Surrogate-model predictions

## 3C-SiC, N–Br defect pair (NC–BrC)
ML-predicted HSE06 results
remark: shallow levels aren't counted
ε(3+/2+) − Ev: 1.12 eV

## HfO2 in P2_1/c, no. 14, interstitial vanadium diffusion, monoclinic, q = +3
estimated r2SCAN results
migration barrier: 2.56 eV

## cubic Y2O3 in Ia-3, Be on Y's site next to Na on Y's site
ML-estimated HSE06 results
remark: shallow levels aren't counted
ε(+/0) − Ev: 0.9 eV

## alpha-Al2O3 in R-3c, I on O's site next to interstitial Fe
surrogate HSE06 results
association energy (energy released on pairing) for I_{O}^+ + Fe_{i}^3+ ⇌ (I_{O}–Fe_{i})^4+: -0.84 eV